Properties predicted by machine learning for real and hypothetical materials (not simulated directly).

## Fr2RaMnCdH13 in P-1, triclinic
ML-r2SCAN results
mh* (DOS): 11.0 mₑ

## K3SrNp2O9 in P3m1, trigonal
ML-r2SCAN+U results
mh* (DOS): 26.5 mₑ

## C22H24N4O10 in P-1
ML-r2SCAN results
mh* (DOS): 9.3 mₑ

## K3Ta3O6(AsO4)2 in P21/c, monoclinic
ML-r2SCAN results
mh* (DOS): 11.2 mₑ